ML estimates for materials that may not exist.

Formula & Symmetry & Theory & Density [g/cm³] \\
\hline
rhombohedral CuPbSeS & R3m & ML-r²SCAN & 6.67 \\
orthorhombic K₂Ag₂Sn & Immm & ML-r²SCAN & 4.50 \\
trigonal TaHfMoO₆ & P-31c & ML-r²SCAN+U & 8.50 \\
orthorhombic BaRhBi₂ & Fmm2 & ML-r²SCAN & 8.91 \\
tetragonal Zr₂NbIr₅Si₂ & P4/mbm & ML-r²SCAN & 13.6 \\
monoclinic Ba₁₅Sr₃Cu₈Ni₄ & Cm & ML-r²SCAN & 4.32 \\
monoclinic Sc₈LaAg₂ & C2/m & ML-r²SCAN & 4.43 \\
trigonal CaSb₂O₆ & P-31m & ML-r²SCAN & 5.30 \\
tetragonal Cs₈Sr₅In₃S & P-4m2 & ML-r²SCAN & 3.26 \\
Ni3ZnSi2 & P1 & ML-r²SCAN & 7.23 \\
orthorhombic Mg₅GaIr₆ & Cmmm & ML-r²SCAN & 12.7 \\
monoclinic BiSe & Pm & ML-r²SCAN+rVV10 & 7.85 \\